Machine-learning estimates, not calculations

compound	method	remark	work of separation [J/m^2]
SiO₂(101̄0) (P3₂21) grown on CdCN₂(011̄2) (R3̄m)	ML-r²SCAN+rVV10	-	2.2
Re(101̄1) (P6₃/mmc) grown on TiSi₂(010) (Fddd)	ML-r²SCAN+rVV10	-	4.74
YSi(001) (Cmcm) grown on ScTe(101̄0) (P6₃/mmc)	ML-r²SCAN+rVV10	-	0.73
TaMoN(001) (P4/nmm) grown on Ba₂ZnAs₂(010) (Ibam)	ML-r²SCAN+rVV10	this method failed a lab check: work of separation	0.92
LaRh(010) (Cmcm) grown on Ta₂B(001) (I4/mcm)	ML-r²SCAN+rVV10	-	3.07
InTe(110) (Fm3̄m) grown on Ca₃SnO(110) (Pm3̄m)	ML-r²SCAN+rVV10	this method failed a lab check: work of separation	1.22
Pnma Ba3GeO(010) on Fm-3m KF(100)	ML-r²SCAN+rVV10	-	0.42
VTc(100) (Pm3̄m) grown on PrPt₂(111) (Fd3̄m)	ML-r²SCAN+rVV10	-	3.78
YB₄(001) (P4/mbm) grown on NiSi₃P₄(100) (I4̄2m)	ML-r²SCAN+rVV10	this method failed a lab check: work of separation	2.62
CoSi(110) (P2₁3) grown on TaN(101̄0) (P6̄m2)	ML-r²SCAN+rVV10	-	1.65
I4/mmm Pt2Si(112) on Pnma CaSnO3(100)	ML-r²SCAN+rVV10	this method failed a lab check: work of separation	1.73
YZn(100) (Pm3̄m) grown on Y₂BiO₂(103) (I4/mmm)	ML-r²SCAN+rVV10	-	1.83